formula	space group	case	method	remark	result
monoclinic Lu(SeO3)F	P21/m, monoclinic	Hf at the Lu position (Hf(Lu)), growth conditions giving the lowest defect formation energy	ML-r2SCAN with HSE06 band edges	further charges may be stable	E_form (E_F at midgap) 0.80 eV
monoclinic MgHg2Te3	Cc, monoclinic	Cu interstitial (Cu(i))	an ML model of the study of a defect (r2SCAN+rVV10, against HSE06's band edges)	further charges may be stable	defect formation energy (DFE) with E_F at the center of the band gap, under defect-favoring growth conditions 0.58 eV
orthorhombic ScSeBr	Pmmn, orthorhombic	H interstitial (H(i))	an ML model of the study of a defect (r2SCAN+rVV10, against HSE06's band edges)	further charges may be stable	defect formation energy (DFE) with E_F at the center of the band gap, under defect-favoring growth conditions 1.67 eV
Cs2CuNbTe4	C2	F on Te's site, in the growth that favours it most	ML-r2SCAN with HSE06 band edges	further charges may be stable	E_form (E_F at midgap) 1.65 eV
monoclinic BaGa2Se3S	P21/m, monoclinic	N at the S position (N(S)), growth conditions giving the lowest defect formation energy	ML-r2SCAN+rVV10 with HSE06 band edges	further charges may be stable	E_form (E_F at midgap) 2.26 eV
rhombohedral RbScS2	R-3m, rhombohedral	H interstitial (H(i))	an ML model of the study of a defect (r2SCAN+rVV10, against HSE06's band edges)	further charges may be stable	defect formation energy (DFE) with E_F at the center of the band gap, under defect-favoring growth conditions 1.70 eV
monoclinic ScAl3N4	Cm, monoclinic	Si at the Al position (Si(Al)), growth conditions giving the lowest defect formation energy	ML-r2SCAN with HSE06 band edges	further charges may be stable	E_form (E_F at midgap) -0.65 eV
monoclinic Ca2Ti3S8	C2/m, monoclinic	Ca-on-Ti antisite defect (Ca(Ti)), growth conditions giving the lowest defect formation energy	ML-r2SCAN with HSE06 band edges	further charges may be stable	E_form (E_F at midgap) 2.01 eV